Machine-learning estimates, not calculations

compound  symmetry  case  theory  binding energy (positive if they attract) (between neutral defects) [eV]
monoclinic HfO2  P21/c  Sc on Hf's site next to interstitial Mn  ML-predicted HSE  3.43